Machine-learned estimates follow: all values approximate what the named method would give, and none is a calculation or measurement. Some random noise has been added.

The ML-estimated r2SCAN number for the interfacial work of separation (both surfaces relaxed, impurity retained by the one that binds it more strongly) of Ti(0001) on niobium monoxide-type NbO(110) with 0.60 ML of S where the two meet (remark: not checked against measurements) is about 2.3 J/m2.
Using ML-estimated r2SCAN+rVV10, we find that the separation energy per unit area (after relaxation, impurity kept on the side that minimizes the energy) for the Mo(110)/ε-TaN-type TaN(11-20) boundary decorated with F at a coverage of 3/4 ML (remark: this method has passed no lab check, and failed one on pairs that react) is 0.27 J/m2.
Turning to CuZn(110) in contact with MoB2(01-12) (rhombohedral MoB2 structure) across an interface containing B at an areal density of 12.1 nm^-2 (remark: this method has passed no lab check, and failed one on pairs that react), the ML-estimated r2SCAN+rVV10 relaxed work of separation amounts to 2.9 J/m².
The predicted segregation energy (final minus initial energy as the dopant leaves the semiconductor interior for the best interface site) for a substitutional Se atom at the plane of contact between HfOs (relaxed from COD 1523505) and Si(110) (remark: an idealized interface), using ML-estimated r2SCAN, is -1.99 eV.
Note on the S4V cluster in germanium with B at an interstitial site attached: incremental binding energy (separate cluster and interstitial minus the combined complex, all neutral) with ML-estimated HSE06 is 3.6 eV.
ML-estimated r2SCAN puts the interfacial dopant segregation energy for an interstitial Co atom where CuSe2 meets Si(001) (remark: an idealized interface) at -1.1 eV.
ML-estimated HSE06 total complex binding energy (summed formation energies of the neutral constituents minus that of the neutral cluster) for the vacancy-dopant cluster TeIn2V in Si: about 6.2 eV.
The ML-estimated HSE06 data give the neutral-pair binding energy for the nearest-neighbour pair of substitutional S on the O site and the Pd_i defect in cuprite Cu2O as 0.92 eV.
With the ML-estimated r2SCAN functional, the interfacial work of separation for Sr(001) on CrB-type YSi(010) with 0.81 ML of B where the two meet (remark: not checked against measurements) works out to 1.39 J/m².
Note that the ML-estimated HSE06 pair binding energy (energy of the isolated neutral defects minus that of the neutral pair) for a pair of adjacent defects in monolayer WS2 comprising a single Si atom replacing S and a single Ca atom replacing W is 1.2 eV.
ML-estimated r2SCAN predicts the relaxed adhesion energy (work per area to split the interface, minimized over which surface keeps the impurity) for the TiN(001)-on-SrF2(110) (fluorite structure) interface carrying 1/4 ML of Al (remark: not checked against measurements) to be 0.27 J/m².
In this work, the relaxed work of separation (impurity left on the energetically preferred surface) for an overlayer of Al(111) on rock salt-type HfC(110) with 4.4e14 atoms/cm² of Cl at the buried interface (remark: not checked against measurements) at the ML-estimated r2SCAN level is about 2.03 J/m2.
For reference, the ML-estimated HSE06 neutral-pair binding energy (positive when the pair is more stable than its separate neutral parts) for the first-neighbour pair formed by the Sc_i defect and Cd on the Ga sublattice in InGaAs2 is 1.53 eV.
